Surrogate-model predictions for real and hypothetical materials (not calculations)

Calculations on CaLa4N4 (space group Pmma) with ML-DFT-PBEsol yield an incompressibility of 86 GPa.
Calculations on CuMnSn4 (space group P4/mcc) with ML-DFT (r2SCAN) yield an incompressibility of 62 GPa.
With ML-r²SCAN+rVV10, we obtain for Se2TlZr (space group P-3m1) an incompressibility of 49.0 GPa.
With ML-r²SCAN+rVV10, we obtain for KNdS2 (space group R-3m) an incompressibility of 45.5 GPa.
Calculations on B5MgO9Rb (space group P21/c) with ML-DFT (r2SCAN) yield an incompressibility of 41.6 GPa.
With ML-r²SCAN+D4, we obtain for BiLuSe7Y6 (space group C2/m) an incompressibility of 70 GPa.
With ML-r²SCAN+rVV10, we obtain for BiF6NO (space group P-1) an incompressibility of 21.3 GPa.
With ML-r²SCAN+rVV10, we obtain for BiLa7O8Se2Te2 (space group Pmm2) an incompressibility of 74 GPa.